These calculated values have been blurred a little, so none is exact

monoclinic HfO2 (space group P21/c), W on Hf's site next to Y on Hf's site by approximate HSE06 → energy lowering upon pairing, W_Hf(+2) + Y_Hf(-1) → W_Hf–Y_Hf(+1) 0.5 eV
θ-Al2O3, nearest-neighbour configuration of a vacancy left by a missing Al atom and the H interstitial by approximate HSE06 → binding energy with pair and constituents neutral 5.9 eV
SiC, N_C–V_C complex carrying total charge +1, 3C by approximate r2SCAN → long-range migration barrier (in all three dimensions) 4.18 eV